Properties predicted by machine learning for materials that may not exist (not first-principles results).

With ML-r2SCAN and r2SCAN+rVV10, we obtain for ordered Na<sub>1.5</sub>Li<sub>0.5</sub>Mo<sub>3</sub>Se<sub>4</sub> (R-3, No. 148) an electronic permittivity of 10.
With ML-r2SCAN+rVV10, we obtain for Bi(0001) on Mo2N(100) (anti-anatase structure) (remark: this method failed a lab check) a work of separation of 1.3 J/m².